Machine-learning estimates, not calculations

With ML-HSE06, we obtain for a complex of a potassium atom occupying a germanium site and phosphorus on the oxygen site in α-quartz GeO2 (P3121) a binding energy of the -4 complex of -0.66 eV.
With ML-estimated HSE06, we obtain for the Na_Hf-Si_Hf complex in monoclinic HfO2 a complex binding energy, Na_Hf(+1) + Si_Hf(0) → Na_Hf–Si_Hf(+1) of 1.44 eV.
Calculations on C on Te's site next to C on Te's site in zinc-blende CdTe (F-43m) with ML-HSE06 yield a binding energy of the complex formed via C_Te(0) + C_Te(0) → C_Te–C_Te(0) of 1.19 eV.
Calculations on the Zn_In-Cr_i complex in bixbyite In2O3 (Ia-3) with ML-HSE06 yield a neutral complex dissociation energy of 2.85 eV.
With ML-estimated HSE06, we obtain for substitutional Sc on the Zr sublattice paired with W at a Zr site in monoclinic ZrO2 a binding energy (positive if they attract) (Sc_Zr(-1) + W_Zr(-1) → Sc_Zr–W_Zr(-2)) of -0.13 eV.
Calculations on a complex of Cr at an interstitial site and the Se vacancy at nearest-neighbour separation in 2H-WSe2 (P63/mmc) with ML-estimated HSE06 yield a binding energy with the Fermi level at mid-gap of 1.61 eV.
With estimated HSE06, we obtain for a Cl_N substitution next to an extra, interstitial carbon atom in c-BN a complex binding energy with E_F at the valence band's top of -2.83 eV.
Calculations on a complex of substitutional indium on the cerium sublattice and zinc at a cerium site in ceria (CeO2) with estimated HSE06 yield a reaction energy gain for In_Ce(-1) + Zn_Ce(0) → In_Ce–Zn_Ce(-1) of 0.7 eV.
Calculations on a nearest-neighbor pair of substitutional tin on the hafnium sublattice and substitutional magnesium on the silicon sublattice in hafnon, HfSiO4 with ML-HSE06 yield a binding energy evaluated at the valence band's top of 0.24 eV.
Calculations on Cd substituting for Si adjacent to the Si-on-N substitution in beta-Si3N4 (P63/m) with ML-estimated HSE06 (remark: shallow levels aren't counted) yield a thermodynamic +1/0 level above the valence band of 2.43 eV.
Calculations on an interstitial Cu atom in the first coordination shell of Cl occupying one O site in wurtzite ZnO (P63mc) with ML-HSE06 yield a binding energy for Cl_O(+1) + Cu_i(+1) → Cl_O–Cu_i(+2) of -0.44 eV.
Calculations on the nearest-neighbour pair of an extra Cl atom between lattice sites and the As-on-Ge substitution in diamond-cubic Ge with ML-predicted HSE06 (remark: shallow levels aren't counted) yield a thermodynamic +2/+1 level above the valence band of 0.28 eV.
Calculations on the nearest-neighbour configuration of the Mn-on-Ga substitution and a vacant Zn site in crystalline InGaZnO4, with Ga and Zn ordered in rows with ML-predicted HSE06 yield a pair binding energy for a Fermi level at mid-gap of 0.63 eV.
Calculations on La on interstitial sites in charge state +3 in Sc2O3 (Ia-3) (bixbyite) with surrogate r2SCAN yield a long-range migration barrier of 2.27 eV.
Calculations on the P_Ti-Re_Ti pair in rutile TiO2 with ML-estimated HSE06 (remark: shallow levels aren't counted) yield a transition level for +4/+3 relative to the VBM of 2.08 eV.
With ML-HSE06, we obtain for a complex of a Fe_Ga substitution and In in place of one Ga atom in zinc-blende GaAs (F-43m) a binding energy in the neutral charge state of 0.04 eV.
With ML-predicted HSE06, we obtain for one Ta atom in place of a host Ga atom directly beside the H interstitial in In0.5Ga0.5As, with In and Ga in alternate (001) planes (the real alloy is mostly random) (remark: shallow levels aren't counted) a ε(+2/+1) above the valence band maximum of 0.1 eV.
Calculations on Se in place of one O atom beside Ga on the Al site in θ-Al2O3 with surrogate HSE06 yield a binding energy when E_F lies at mid-gap of 0.22 eV.
Calculations on interstitial Ga next to interstitial Mn in β-Ga2O3 with surrogate HSE06 yield a binding energy when E_F lies at the host's own trapped hole's level of -2.54 eV.
Calculations on tin on the germanium site next to substitutional zinc on the germanium sublattice in zinc-blende SiGe (an ordered alloy) with ML-estimated HSE06 yield a binding energy at E_F = the conduction band's bottom of -0.01 eV.
Calculations on interstitial potassium beside bromine substituting for nitrogen in wurtzite AlN with ML-HSE06 (remark: shallow levels aren't counted) yield a transition level above valence band (+3/+1) of 3.63 eV.
Calculations on diffusing P interstitials with charge +3 in SiO2 (α-quartz) with ML-predicted r2SCAN yield a migration enthalpy of 1.16 eV.
Calculations on Zr at an In site beside Na on the In site in zinc-blende InP with surrogate HSE06 (remark: shallow levels aren't counted) yield a ε(0/-1) referenced to the valence band edge of 0.12 eV.
Calculations on the first-neighbour pair formed by one N atom in place of a host O atom and Mn at a site normally held by Zr in HfZrO4 (Pc) (an ordered alloy) with ML-HSE06 yield an energy released by the reaction Mn_Zr(0) + N_O(-1) → Mn_Zr–N_O(-1) of 0.49 eV.
Calculations on the first-neighbour pair formed by one Ti atom in place of a host Ga atom and a single O atom replacing N in wurtzite GaN with estimated HSE06 yield a binding energy (Fermi level at the valence band's top) of -0.59 eV.
With surrogate r2SCAN, we obtain for the +1 state of Ti_i in wurtzite BeO an activation energy for migration of 1.54 eV.
With surrogate HSE06, we obtain for the nearest-neighbour pair of Mg on the Zn sublattice and the Ni_i defect in zinc-blende ZnSe (remark: shallow levels aren't counted) a location of ε(+2/+1) above the valence band edge of 0.43 eV.
With ML-predicted r2SCAN, we obtain for As_i in the +3 charge state in 3C-SiC a migration barrier of 3.52 eV.
Calculations on Sn on Y's site next to interstitial H in cubic Y2O3 (Ia-3) with surrogate HSE06 yield a binding energy (positive if they attract) (Sn_Y(+1) + H_i(-1) → Sn_Y–H_i(0)) of 0.88 eV.
With ML-predicted HSE06, we obtain for Se on Si's site next to interstitial Fe in c-Si a complex binding energy, Se_Si(+1) + Fe_i(+1) → Se_Si–Fe_i(+2) of 0.16 eV.
With surrogate HSE06, we obtain for the Cu_i-Cu_i pair in cubic ZnTe a binding energy when E_F lies at the valence band's top of -0.14 eV.
Calculations on a nearest-neighbor pair of N replacing a C atom and H replacing a C atom in C (Fd-3m) with surrogate HSE06 yield a binding energy (positive if they attract) (H_C(-1) + N_C(-1) → H_C–N_C(-2)) of 4.88 eV.